Rb2Te3 (Cmc21) was studied in ML-r2SCAN+rVV10 and r2SCAN, where its largest shear d equals 26.8 pC/N.
Within ML-r2SCAN+rVV10, Al3Se4 (P21/m) is found to have a cohesive energy with spin-orbit coupling of 3.96 eV/atom.
Ca2CePaO6 (P21/c) (at 300 K) was studied in ML-DFT-r2SCAN, where its median speed (heat carriers) equals 2.67 km/s.
Sn2RhSc2 (C2/m) was studied in ML-DFT-r2SCAN, where its bulk over shear modulus equals 2.60.
Bi2Rh2Zr (I4/mmm) was studied in ML-DFT-r2SCAN, where its volume equals 23.1 Å³ per atom.
Within ML-HSE06 with spin–orbit coupling, the SiGe (Ge fraction 0.40625)–Si heterointerface, pseudomorphic on Ge(110) is found to have a predicted first layer's gap of 0.87 eV.
Within ML-DFT-r2SCAN, Ru4Eu3Sr6NO19 (Pbcn) is found to have a distance to the next valence band of its spin of 0.000 eV.
Within ML-DFT-r2SCAN, Pt2PdAgSc2 (Cmce) is found to have a width of hyperbolic range of 0.000 eV.